Surrogate-model predictions

ML-HSE06 predicts that vacancy-mediated tantalum diffusion on the zinc sublattice in zinc-blende ZnSe [F-43m] (doubly negative) has a migration barrier of 1.7 eV.
ML-r2SCAN predicts that Ni migration by the vacancy mechanism in CaF2 [Fm-3m] (fluorite-type, on Ca's site, paired with a vacancy of Ca, charge 0) has a migration barrier of 2.3 eV.
ML-estimated HSE06 gives germanium diffusing interstitially in tetragonal zirconium(IV) oxide [P4<sub>2</sub>/nmc] (doubly positive) a migration barrier of 1.74 eV.
surrogate HSE06 gives Te migration by the interstitial mechanism in WSe2 [P63/mmc] (bulk 2H, charge 0) a migration barrier of 1.17 eV.
ML-HSE06 gives vacancy-mediated tin diffusion on the carbon sublattice in 4H-carborundum [P6<sub>3</sub>mc] (net charge 0) a migration barrier of 6.3 eV.
surrogate r2SCAN gives molybdenum diffusing interstitially in zinc-blende aluminium arsenide [F-43m] (singly positive) a migration barrier of 1.5 eV.